Estimates only: a machine-learned model predicted what each named method would give, and no value below is a calculation or measurement. Some random noise has been added.

The predicted pair binding strength (energy by which the neutral pair lies below its separate neutral constituents) for rutile TiO2 in which a vacancy on the O sublattice has captured one Pd atom in an interstitial position, using surrogate HSE06, is about 1.80 eV.
If you need the pair binding energy for a pair of adjacent defects in bulk 2H-WSe2 comprising the F_Se substitutional defect and interstitial Fe (remark: all defects neutral), surrogate HSE06 gives 1.08 eV.
This section concerns the first-neighbour pair formed by Pt at a site normally held by Ga and a single Ga vacancy in zinc-blende GaSb (remark: all defects neutral), whose pair binding energy in surrogate HSE06 is 0.6 eV.
Estimated binding energy for the nearest-neighbour pair of one W atom in an interstitial position and the Mn_i defect in zinc-blende ZnSe (remark: all defects neutral) (surrogate HSE06): 3.0 eV.
The table lists the surrogate HSE06 binding energy for the Ru interstitial as a nearest neighbour of the Se_As substitutional defect in BAs (F-43m) (remark: all defects neutral) as 0.65 eV.
For Ag at an interstitial site with the F-on-Te substitution as its nearest neighbour in zinc-blende ZnTe (remark: all defects neutral), the surrogate HSE06 pair binding energy is 0.52 eV.
Within surrogate HSE06, the pair binding energy (energy of the isolated neutral defects minus that of the neutral pair) for the nearest-neighbour configuration of the Cd-on-Al substitution and a single Sr atom replacing Al in θ-Al2O3 comes to 0.29 eV.
Property: binding energy; system: the product of the Nb interstitial falling into a vacancy on the O sublattice in MgO (remark: all defects neutral); surrogate HSE06 value: about 3.6 eV.
Entry for bulk 2H-WS2 with a vacant W site sitting right next to one Ru atom in place of a host W atom: surrogate HSE06 pair binding strength (energy by which the neutral pair lies below its separate neutral constituents) = 0.5 eV.
[surrogate HSE06] The neutral binding energy (referenced to the two isolated neutral defects, positive if pairing is favoured) for a single Mn interstitial with substitutional Re on the Si site as its nearest neighbour in SiC (P63mc) is about 3.1 eV.
Result for Sb at a site normally held by B as a nearest neighbour of Mo at an interstitial site in cubic BN (remark: all defects neutral), surrogate HSE06 level, pair binding energy: about -0.8 eV.
For an interstitial Ti atom and the Ta_Ti substitutional defect on neighbouring sites in rutile TiO2, we find the surrogate HSE06 neutral-pair binding energy to be about -0.4 eV.
Here the pairing energy (isolated neutral defects minus neutral pair, positive if bound) for the centre in zinc-blende CdTe resulting from the capture of the Zn interstitial by the Te monovacancy is given by surrogate HSE06 as 1.81 eV.
In this work, the pair stabilization energy (energy saved by combining two neutral defects into a neutral complex) for GaP (F-43m) with one Si atom in place of a host Ga atom sitting right next to Al substituting for Ga at the surrogate HSE06 level is 0.31 eV.
[surrogate HSE06] The defect-defect binding energy for Zr at an interstitial site directly beside the Fe_Ga substitutional defect in Ga2O3 (C2/m) (remark: all defects neutral) is about 1.8 eV.
The surrogate HSE06 result for the pair binding strength (energy by which the neutral pair lies below its separate neutral constituents) of substitutional Ag on the Al site adjacent to the Zn-on-Al substitution in AlN is 0.7 eV.
In the case of TiO2 (I41/amd) containing H at a site normally held by O and one Zn atom in an interstitial position as nearest neighbours, the binding energy (neutral pair relative to its separate neutral parts, positive if bound) from surrogate HSE06 is 1.5 eV.
